1. V(110) on HfSi2(101) (C49 structure): ML-r²SCAN+rVV10 (remark: this method failed a lab check) interface separation energy 4.28 J m-2
2. Ta2Te3(20-1) (C2/m) on top of MoO3(100) (Pnma): ML-r²SCAN+rVV10 with HSE06 band edges (remark: this method failed a lab check) electron injection barrier 0.34 eV
3. PtSi(100) (Pnma)/CaAgAs(0001) (P-62m): ML-r²SCAN+rVV10 (remark: this method failed a lab check) work of separation per unit area 2.00 J m-2
4. amorphous silicon lanthanum calcium oxynitride (Si0.71La0.25Ca0.04O0.485N0.9): ML-r²SCAN+rVV10 (remark: a learned potential made the glass) E-modulus 132 GPa
5. Al2Sb2As2S5 (P1): ML-DFT (r2SCAN) enthalpy of formation -0.58 eV atom⁻¹
6. NaB6C6N12H30I (R-3, rhombohedral): ML-r²SCAN+rVV10 me* 0.94 m_0
7. amorphous In34Se39Te27: ML-r²SCAN+D3 (remark: a learned potential made the glass) ΔEf -0.47 eV atom⁻¹
8. SnInPdRhBa (P4/nmm, tetragonal): ML-DFT (r2SCAN) estimated bandgap energy 0.00 eV
9. RuMnO3 (R-3, rhombohedral): ML-r²SCAN+U average linear thermal expansion coefficient at 300 K 7.4 ppm/°C
10. Re2As4O13 (P-1, triclinic): ML-r²SCAN+rVV10 me* 8.1 m_0
11. SnSr3O (Pnma, orthorhombic): ML-r²SCAN+rVV10 enthalpy of formation -1.72 eV atom⁻¹
12. Pd2Ge/4H-SiC(0001) interface: ML-DFT (r2SCAN) interfacial energy 1.59 J m-2
13. In4Ga4PAs7 (P2221): ML-r²SCAN+rVV10 shear modulus G 37.2 GPa
14. Zn3Te2Se (Cc, monoclinic), Se-on-Te antisite (SeTe): ML-r²SCAN+rVV10 with HSE06 band edges (remark: further charges may be stable) trap level Et − Ev (0/-1) 2.21 eV
15. Ge/AlAs0.75P0.25 on GaAs0.8125Sb0.1875(110): ML-HSE06 + SOC (remark: this method failed a lab check) valence-band offset (Ge minus AlAs0.75P0.25) 1.30 eV
16. AcS2 (C2/m, monoclinic), substitutional F impurity at the S site (FS): ML-DD-RSH-CAM (remark: further charges may be stable) trap level Et − Ev (+1/0) 2.09 eV
17. ZnTe(110) (F-43m)/Bi2S3(100) (Pnma) interface: ML-r²SCAN+rVV10 with HSE06 band edges valence-band offset (ZnTe minus Bi2S3) 1.21 eV
18. Ir(111) deposited on SrO-terminated SrTiO3(001): ML-r²SCAN+rVV10 (remark: this method failed a lab check) interface separation energy 0.90 J m-2
19. amorphous Zr0.82Bi0.14Ti0.04Ox: ML-r²SCAN+rVV10 (remark: a learned potential made the glass) E-modulus 123 GPa
20. TeAg3Ga2 (Cmmm, orthorhombic): ML-DFT (r2SCAN) ωp 5.20 eV
21. Y4GaTe3 (P4/m): ML-DFT (r2SCAN) bulk modulus B 60 GPa
22. Sc4C2TeSe (P-6m2, hexagonal): ML-DFT (r2SCAN) (remark: without LO-TO splitting) highest optical phonon frequency at Γ 533 cm-1
23. amorphous Zn0.51Sn0.31Ga0.12Mg0.06Ox: ML-r²SCAN+rVV10 (remark: a learned potential made the glass) energy of formation -1.77 eV atom⁻¹
24. MnNdSr2O5 (P-42m, tetragonal): ML-r²SCAN+U enthalpy of formation -2.98 eV atom⁻¹